Surrogate-model predictions

ML-predicted HSE06 gives the As_Ga-P_Ga complex in zinc-blende GaSb a binding energy (positive if they attract) (between neutral defects) of 0.3 eV.

ML-predicted HSE06 predicts that the first-neighbour pair formed by C occupying one Hf site and Ta occupying one Hf site in HfO2 [Pca21] has a binding energy for all-neutral constituents of 1 eV.

ML-estimated HSE06 predicts that the W_In-Y_In complex in bixbyite In2O3 has a binding energy (positive if they attract) (W_In(+3) + Y_In(0) → W_In–Y_In(+3)) of 0.1 eV.

ML-predicted HSE06 gives the nearest-neighbour pair of Nb on the Al sublattice and the Br-on-O substitution in α-Al2O3 [R-3c] a binding energy associated with Br_O(-1) + Nb_Al(-1) → Br_O–Nb_Al(-2) of 1.54 eV.

estimated HSE06 gives one F atom in place of a host C atom and one Pt atom in place of a host C atom side by side in 4H-SiC a binding energy associated with F_C(+2) + Pt_C(+1) → F_C–Pt_C(+3) of 0.83 eV.

ML-estimated HSE06 gives a complex of K substituting for Si and a Te atom occupying a Si site in silicon a reaction energy gain for K_Si(-1) + Te_Si(+2) → K_Si–Te_Si(+1) of 1.99 eV.

estimated HSE06 gives Mo on Ti's site next to Y on Ti's site in rutile (TiO2) a binding energy (positive if they attract) (Mo_Ti(0) + Y_Ti(-1) → Mo_Ti–Y_Ti(-1)) of 0.04 eV.

ML-estimated HSE06 predicts that the first-neighbour pair formed by F at a site normally held by O and the Be interstitial in α-quartz SiO2 has a binding energy for F_O(+1) + Be_i(0) → F_O–Be_i(+1) of 3.44 eV.

ML-HSE06 predicts that Pd on the C sublattice adjacent to F substituting for C in cubic diamond (C) has a binding energy (positive if they attract) (between neutral defects) of 5.66 eV.

ML-estimated HSE06 predicts that an interstitial C atom paired with substitutional W on the Ga site at nearest-neighbour distance in β-Ga2O3 has a binding energy (positive if they attract) (between neutral defects) of 0.78 eV.

ML-predicted HSE06 gives a nearest-neighbor pair of Ga on the Al site and Fe substituting for Al in wurtzite AlN a binding energy (positive if they attract) (Fermi level at the conduction band's bottom) of -0.01 eV.

estimated HSE06 predicts that Ge on Ga's site next to interstitial Ga in alpha-GaN has a complex binding energy, Ge_Ga(+1) + Ga_i(+1) + 2 e⁻ → Ge_Ga–Ga_i(0) of 0.37 eV.